Predictions of a model fitted to DFT for real and hypothetical materials

crystal  space group  theory  permittivity at 633 nm (ε1)
Sc4ZnMn5  P4/mmm  ML-r²SCAN  -2.2
O2Ta2Pt  I4/mmm  ML-r²SCAN  4.2
BaNiFeNa2  P4/mmm  ML-r²SCAN  -2.7
CuNiLa  P-6m2  ML-r²SCAN  -3.0
Ga2InNiSc4  R-3m  ML-r²SCAN  5.5
Zr4LaN2Bi  P-6m2  ML-r²SCAN  -2.2
ZnScNi4Ga2  P-1  ML-r²SCAN  -2.7
Sr2As2Te  I4/mmm  ML-r2SCAN+rVV10  -1.6
Ga3Pd4Ca2Sb  P-4m2  ML-r²SCAN  -13.9
VSc3Sr2Se3  Pnma  ML-r²SCAN  2.3
PdHf6Si2  P-62m  ML-r²SCAN  1.1
Mo5V6Si  Immm  ML-r²SCAN  -2.5
Mg2Te4CN  P-3m1  ML-r²SCAN  2.2
V2CuSi2AgAs3  R3m  ML-r²SCAN  11.1
Zn2Ag  Fd-3m  ML-r²SCAN  -7.4
CrMo4Ta5  P4/mmm  ML-r²SCAN  -1.1
BiPr  Pm-3m  ML-r2SCAN+rVV10  8.7
Sn4Au3Sr2Ge  P-4m2  ML-r²SCAN  -2.6
Ta2Al3Au8  C2/m  ML-r²SCAN  -5.1
Gd2Zn2Si3  Cmcm  ML-r²SCAN  1.7
BaSrSi3PdPt3  Amm2  ML-r²SCAN  -2.2
Al2FeBPd14  C2/m  ML-r²SCAN  -9.6
Sn4Sr2Pd  Immm  ML-r²SCAN  1.9
In2Pd5  P4/mmm  ML-r²SCAN  -9.3
GaAgSrGe2  I-4m2  ML-r²SCAN  4.7
LaSb2  Cmce  ML-r2SCAN+rVV10  3.1
Cu2Mg2CaGe2  R-3m  ML-r²SCAN  14.0
TaLaSc4  P4/mmm  ML-r²SCAN  -4.9
SmBeGa  P63/mmc  ML-r²SCAN  -1.3
Au3Pt2Pd2  C2/m  ML-r²SCAN  -13.0
Au2Ru5Ni5Cu8  P4mm  ML-r²SCAN  -17.9
Au2NiMg3  Cmmm  ML-r²SCAN  -18.7